A fitted model's guesses for real and hypothetical materials (not simulated directly):

Calculations on Ba3PtIr2O9 (10-10) (P63/mmc) with ML-RPBE yield an adsorption energy of H by RPBE of -1.00 eV.

Calculations on PbMg8Si7Cl48 (P1) with ML-r²SCAN yield a predicted band gap of 1.74 eV.